## SrSb2O4 (40-1) in C2, from the bulk band edges
ML-r2SCAN+rVV10 results
electron affinity: 2.23 eV

## Ag2MnGeS4 in I-4
ML-r2SCAN and HSE06 results
maximum longitudinal piezoelectric strain coefficient: 9.1 pC/N

## MnSe2 in Pnnm
ML-r²SCAN results
vibrational contribution to the free energy at 298 K: -34 meV/atom

## Gd3Cr2H2Br3Cl7 in C2
ML-r2SCAN+rVV10 shifted to the HSE06 gap results
estimated absorption threshold measured from the band-gap energy: 0.050 eV

## GaC3N5 in P2_1/c
ML-r2SCAN+rVV10 shifted to the HSE06 gap results
birefringence (λ = 589 nm): 0.72

## F-43m NiMnSb(110) on Pnna BiTaO4(010)
ML-r2SCAN+rVV10 with HSE06 band edges results
remark: this method failed a lab check
hole Schottky barrier: 2.58 eV

## Sn5As4S in I4/mmm
ML-r²SCAN results
Young's modulus: 91 GPa

## Ag3SbSe2S2 in C2, Ni interstitial defect (Ni(i)), growth conditions giving the lowest defect formation energy
ML-r2SCAN+rVV10 with HSE06 band edges results
remark: further charges may be stable
defect formation energy ΔH_D,q (q = +1, E_F = E_V): 0.76 eV